Predictions of a model fitted to DFT for real and hypothetical materials.

the interface between amorphous Si$_{0.9}$B$_{0.1}$O$_{0.43}$N$_{1.01}$ and In$_2$AsP was studied in ML-r2SCAN with hybrid band edges (remark: a learned potential made the glass; this method failed a lab check), where its electron barrier equals 3.61 eV.
Within ML-r2SCAN with hybrid band edges, amorphous La0.6Zn0.4O1.3 on monolayer MoS2 (remark: a learned potential made the glass; this method failed a lab check) is found to have an electron barrier of 2.99 eV.
the interface between amorphous In$_{0.8}$Ti$_{0.2}$O$_{1.6}$ and 1L-MoTe$_2$ was studied in ML-r2SCAN with hybrid band edges (remark: a learned potential made the glass; this method failed a lab check), where its electron barrier equals -0.69 eV.
Within ML-r2SCAN with hybrid band edges, the interface between amorphous B$_{0.8}$Ge$_{0.2}$O$_{1.6}$ and SiGe$_3$ (remark: a learned potential made the glass; this method failed a lab check) is found to have an electron barrier of 3.50 eV.
the interface between amorphous Nb$_{0.6}$Er$_{0.4}$O$_{2.1}$ and GaN was studied in ML-r2SCAN with hybrid band edges (remark: a learned potential made the glass; this method failed a lab check; 4f levels left out), where its electron barrier equals 1.02 eV.
Within ML-r2SCAN with hybrid band edges, the interface between amorphous Hf$_{0.7}$Ti$_{0.3}$O$_{1.45}$N$_{0.36}$ and 4H-SiC (remark: a learned potential made the glass; this method failed a lab check) is found to have an electron barrier of -0.20 eV.
Within ML-r2SCAN with hybrid band edges, the interface between amorphous Sc$_{0.6}$Sn$_{0.4}$O$_{1.7}$ and 4H-SiC (remark: a learned potential made the glass; this method failed a lab check) is found to have an electron barrier of -0.60 eV.
the interface between amorphous Nb$_{0.8}$Dy$_{0.2}$O$_{2.3}$ and GaN was studied in ML-r2SCAN with hybrid band edges (remark: a learned potential made the glass; this method failed a lab check; 4f levels left out), where its electron barrier equals 0.93 eV.
the interface between amorphous ScO$_{1.09}$N$_{0.27}$ and InGaAs$_2$ was studied in ML-r2SCAN with hybrid band edges (remark: a learned potential made the glass; this method failed a lab check), where its electron barrier equals 2.35 eV.
the interface between amorphous La$_2$Si$_2$O$_7$ and 1L-WS$_2$ was studied in ML-r2SCAN with hybrid band edges (remark: a learned potential made the glass; this method failed a lab check), where its electron barrier equals 3.00 eV.
the interface between amorphous TaScO$_4$ and GaN was studied in ML-r2SCAN with hybrid band edges (remark: a learned potential made the glass; this method failed a lab check), where its electron barrier equals 1.60 eV.
Within ML-r2SCAN with hybrid band edges, the interface between amorphous Sn$_x$Zr$_{1-x}$O$_2$ (x = 0.8) and 4H-SiC (remark: a learned potential made the glass; this method failed a lab check) is found to have an electron barrier of -1.57 eV.
the interface between amorphous Sc$_{0.8}$Sm$_{0.2}$O$_{1.5}$ and 4H-SiC was studied in ML-r2SCAN with hybrid band edges (remark: a learned potential made the glass; this method failed a lab check; 4f levels left out), where its electron barrier equals 0.40 eV.
Within ML-r2SCAN with hybrid band edges, the interface between amorphous Al$_{0.7}$Si$_{0.3}$O$_{0.66}$N$_{0.66}$ and 1L-MoTe$_2$ (remark: a learned potential made the glass; this method failed a lab check) is found to have an electron barrier of 1.38 eV.
Within ML-r2SCAN with hybrid band edges, the interface between amorphous Ti$_x$Si$_{1-x}$O$_2$ (x = 0.7) and Si (remark: a learned potential made the glass; this method failed a lab check) is found to have an electron barrier of 0.53 eV.
Within ML-r2SCAN with hybrid band edges, the interface between amorphous Tb$_{0.8}$Zn$_{0.2}$O$_{1.4}$ and 4H-SiC (remark: a learned potential made the glass; this method failed a lab check; 4f levels left out) is found to have an electron barrier of -0.47 eV.
the interface between amorphous Pr$_2$Ca$_2$O$_5$ and Ge$_7$Sn was studied in ML-r2SCAN with hybrid band edges (remark: a learned potential made the glass; this method failed a lab check; 4f levels left out), where its electron barrier equals 2.74 eV.
Within ML-r2SCAN with hybrid band edges, the interface between amorphous Zr$_{0.6}$Ga$_{0.4}$O$_{1.8}$ and GaN (remark: a learned potential made the glass; this method failed a lab check) is found to have an electron barrier of 1.40 eV.
Within ML-r2SCAN with hybrid band edges, the interface between amorphous HoTbO$_3$ and GaN (remark: a learned potential made the glass; this method failed a lab check; 4f levels left out) is found to have an electron barrier of 1.26 eV.
Within ML-r2SCAN with hybrid band edges, amorphous Hf0.8P0.2O2.1 on GaAs (remark: a learned potential made the glass; this method failed a lab check) is found to have an electron barrier of 2.47 eV.
the interface between amorphous Al$_{0.7}$Er$_{0.3}$O$_{1.5}$ and GaN was studied in ML-r2SCAN with hybrid band edges (remark: a learned potential made the glass; this method failed a lab check; 4f levels left out), where its electron barrier equals 2.17 eV.
the interface between amorphous GeZnO$_3$ and GaN was studied in ML-r2SCAN with hybrid band edges (remark: a learned potential made the glass; this method failed a lab check), where its electron barrier equals 0.49 eV.
amorphous La0.6B0.4O1.5 on Ga2AsSb was studied in ML-r2SCAN with hybrid band edges (remark: a learned potential made the glass; this method failed a lab check), where its electron barrier equals 3.00 eV.
the interface between amorphous Lu$_{0.6}$Hf$_{0.4}$O$_{1.24}$N$_{0.31}$ and 4H-SiC was studied in ML-r2SCAN with hybrid band edges (remark: a learned potential made the glass; this method failed a lab check), where its electron barrier equals 0.16 eV.